Pt2B2O7 (Fd-3m) by ML-r²SCAN => optical dielectric constant 6.57
CoZr6Cl15 (Im-3m) by ML-HSE06 => optical dielectric constant 4.56
Mg2B2S5 (P-1) by ML-HSE06 => optical dielectric constant 4.34
RaSiTeSe2 (Pnma) by ML-r²SCANh => optical dielectric constant 5.70
KZr2Sn2O7 (C2/m) by ML-r²SCAN => optical dielectric constant 4.44
VZnIn4F18 (P21/m) by ML-r²SCAN+U and HSE06 => optical dielectric constant 2.38
Lu5V2O12 (C2/m) by ML-r²SCAN and HSE06 => optical dielectric constant 4.65
TlGe2PTe4 (R3m) by ML-r²SCANh => optical dielectric constant 21.8